The numbers that follow are not calculations or measurements: all are machine-learned estimates of what the specified method would give. Some random noise has been added.

Estimated relaxed work of separation (impurity left on the energetically preferred surface) for the Al3Sc (111)/VSi-terminated V3Si (001) interface with 8.4 atoms of Mg per square nanometre (remark: this method has passed no lab check, and failed one on pairs that react) (ML-estimated r2SCAN+rVV10): about 1.79 J/m².
For a system consisting of the Nb (110)/Ta2B (101) interface with an amount of Zr equivalent to 0.83 ML (remark: this method has passed no lab check, and failed one on pairs that react), the ML-estimated r2SCAN+rVV10 separation energy per unit area (after relaxation, impurity kept on the side that minimizes the energy) is 3.6 J/m².
ML-estimated DFT-r2SCAN puts the work of adhesion (energy per area to part the interface into relaxed surfaces, leaving the impurity where the energy is lower) for Ru (0001) bonded to RuO2 (110) with 5.1e14 Mn atoms per square centimetre in between (remark: not checked against measurements) at 2.9 J/m².
Within the ML-estimated DFT-r2SCAN approximation, the relaxed interfacial work of separation for Co (0001) on WSi2 (001) with S at a coverage of 0.58 ML trapped beneath the film (remark: not checked against measurements) takes the value 0.6 J/m².
ML-estimated r2SCAN+rVV10 predicts the separation energy per unit area (after relaxation, impurity kept on the side that minimizes the energy) for rutile-type TiO2 (101) covered first with N at a coverage of 0.56 ML and then with CoAl (110) (remark: this method failed a lab check: a work of adhesion's change between two substrates) to be about 1.3 J/m².
Estimated relaxed work of adhesion for Al3Sc (111)/C54-type TiSi2 (111) with F at a coverage of 0.85 ML between film and substrate (remark: this method has passed no lab check, and failed one on pairs that react) (ML-estimated r2SCAN+rVV10): 0.7 J/m².
In the ML-estimated DFT-r2SCAN description of Hf (0001) on polar orthorhombic hafnia-type ZrO2 (210) with a sheet density of 6.9e14 F atoms per cm² trapped beneath the film (remark: not checked against measurements), the relaxed separation work is 1.0 J/m².
